Surrogate-model predictions

ML-r2SCAN+rVV10 gives B-terminated rhombohedral MoB2-structured MoB₂(0001) covered by Mg(0001) (remark: this method has passed no lab check, and failed one on pairs that react) a separation work of 2.89 J/m2.
ML-r2SCAN+rVV10 gives an Im-3m Fe(111)/P4/nmm ThOTe(001) stack (remark: this method failed a lab check: work of separation) an ideal work of separation (W_sep) of 1.14 J/m2.
ML-r2SCAN+rVV10 predicts that a R-3 Mo₃Te₄(01-12)/P2₁/m ZrS₃(001) stack (remark: this method failed a lab check: work of separation) has an ideal work of separation (W_sep) of 0.18 J/m2.
ML-r2SCAN+rVV10 predicts that P63/mcm Zr5Si3(0001) on P63/mmc Pt2Si3(0001) has an ideal work of separation (W_sep) of 3.33 J/m2.